* FeNiSb$_{2}$Pd$_{14}$ (No. 3): ML-r²SCAN elastic stiffness C66 64.5 GPa
* C$_{10}$H$_{12}$Cl$_{4}$CoF$_{2}$ (No. 38): ML-r²SCAN+rVV10 shifted to the HSE06 gap energy at which direct absorption first reaches 1 per micrometre 4.21 eV
* TlF$_{2}$ (No. 107): ML-r²SCAN+rVV10 average phonon frequency 179 1/cm
* Ni$_{4}$SbAs$_{3}$ (No. 187): ML-r²SCAN current spin polarization 15 %